Mn2InN (space group P4/mbm) by ML-DFT (r2SCAN) → Debye temperature 386 K